{"compound": "orthorhombic SrAg", "space_group": "#63", "system": "Ag–Sr antisite pair, charge: 0", "method": "ML-DFT-r2SCAN", "ΔE for site exchange of a nearby atom pair [eV]": 2.52}